{"formula": "K2Rb5CaNb3Te8S4", "sg": "P-1", "xc": "ML-r²SCAN+rVV10", "conduction-band effective mass [m_0]": 2.16}